None of the values below was calculated or measured; each is a machine-learned estimate of what the named method would yield. Some random noise has been added.

With estimated r²SCAN, the interfacial segregation energy (energy at the preferred interface site, taking the semiconductor interior as zero) for arsenic substituting for Si where Gd meets SiGe(110) (remark: an idealized interface) is about -1.26 eV.
The table lists the estimated r²SCAN segregation energy (final minus initial energy as the dopant leaves the semiconductor interior for the best interface site) for a single gold interstitial placed at the Pt-on-Ge(110) interface (remark: an idealized interface) as about -2.0 eV.
The estimated r²SCAN result for the segregation energy per atom (most stable interface position minus a position inside the semiconductor) of a single manganese interstitial at the interface between LaCu<sub>2</sub> (relaxed from COD 1524225) and Si(111) (remark: an idealized interface) is about -1.47 eV.
The estimated r²SCAN result for the interfacial segregation energy of a single niobium interstitial at the interface of IrGa on Si(111) (remark: an idealized interface) is -2.4 eV.
With exchange and correlation described by estimated r²SCAN, the segregation energy for bismuth at a site normally held by Si at the boundary between Si(001) and a film of Sn (remark: an idealized interface) is about -1.96 eV.
Next is bismuth at a site normally held by Si at the interface that Si(001) forms with amorphous La<sub>0.8</sub>Si<sub>0.2</sub>O<sub>1.6</sub> (remark: an idealized interface; a learned potential made the glass), where estimated r²SCAN puts the interfacial segregation energy at about -0.2 eV.
If you need the best-site segregation energy for an interface between YAu (relaxed from COD 1510318) and Si(110) containing one selenium atom in place of a host Si atom (remark: an idealized interface), estimated r²SCAN gives about -2.29 eV.
System: a single magnesium atom replacing Si at the Si(001) face beneath a layer of VRh (relaxed from COD 1523175) (remark: an idealized interface); functional: estimated r²SCAN; segregation energy (final minus initial energy as the dopant leaves the semiconductor interior for the best interface site): -3.2 eV.
In this work, the dopant segregation energy (positive if the dopant prefers the semiconductor interior to every interface site) for the C_Si substitutional defect sitting between the amorphous Si<sub>0.9</sub>Ge<sub>0.1</sub>O<sub>2</sub> film and the Si(001) surface (remark: an idealized interface; a learned potential made the glass) at the estimated r²SCAN level is about -1.3 eV.
Note that the estimated r²SCAN dopant segregation energy (positive if the dopant prefers the semiconductor interior to every interface site) for the Bi_Si substitutional defect placed at the Pt<sub>2</sub>Ge-on-Si(111) interface (remark: an idealized interface) is -1.20 eV.
In the case of arsenic on a host lattice site in the interfacial region of V<sub>5</sub>Si<sub>3</sub>/SiGe(110) (remark: an idealized interface), the segregation energy per dopant atom from estimated r²SCAN is about -0.85 eV.
The bulk-to-interface transfer energy (dopant energy at the best interface site minus that in the semiconductor) obtained with estimated r²SCAN for substitutional indium on the Si site sitting between the amorphous Ba<sub>0.8</sub>La<sub>0.2</sub>O<sub>1.1</sub> film and the Si(001) surface (remark: an idealized interface; a learned potential made the glass) is -0.59 eV.
[estimated r²SCAN] The segregation energy for a single iron interstitial at the interface of Si(001) with an overlayer of TiAl<sub>2</sub> (remark: an idealized interface) is about -2.42 eV.
Entry for the NbIr/Si(001) heterointerface hosting substitutional aluminum (remark: an idealized interface): estimated r²SCAN best-site segregation energy = -1.6 eV.
Evaluating the interfacial dopant segregation energy for an interface between RhO<sub>2</sub> and Si(110) containing substitutional gallium on the Si site (remark: an idealized interface) with estimated r²SCAN gives -0.65 eV.
For the segregation energy of sulfur substituting for Ge in the interfacial region of NiSi<sub>2</sub> (fluorite type)/Ge(110) (remark: an idealized interface), estimated r²SCAN yields -1.9 eV.
Applied to Nb<sub>5</sub>Si<sub>3</sub> on SiGe(001) with substitutional phosphorus on the Si site at the interface (remark: an idealized interface), estimated r²SCAN gives the bulk-to-interface segregation energy as -1.6 eV.
